Task: estimate the ML-r²SCAN+rVV10 result for a Cu2GeSe3(010) [Cc]/MgO(100) [Fm-3m] stack (remark: this method failed a lab check).
Answer: ideal work of separation 0.4 J/m^2

Q: What does ML-r²SCAN+rVV10 give for a Xe(100) [Fm-3m]/KH(110) [Fm-3m] stack (remark: this method failed a lab check)?
A: The ideal work of separation is 0.1 J/m^2.

Q: What does ML-r²SCAN+rVV10 give for a Ta2N(0001) [P-31m]/TiSi2(111) [Fddd] stack (remark: this method failed a lab check)?
A: The ideal work of separation is 4.4 J/m^2.

Task: estimate the ML-r²SCAN+rVV10 result for a BaO2(001) [I4/mmm]/PbTe(100) [Fm-3m] stack, coincidence cell 2 (remark: this method failed a lab check).
Answer: ideal work of separation 0.4 J/m^2